Surrogate-model predictions

film of ThTe(100) (Pm-3m) on Ir2Si(100) (Pnma)
functional: ML-r²SCAN+rVV10
interfacial work of separation: 6.1 J m⁻²

film of PdTe2(0001) (P-3m1) on TlErS2(0001) (R-3m)
functional: ML-r²SCAN+rVV10
remark: this method failed a lab check: work of separation
interfacial work of separation: 0.3 J m⁻²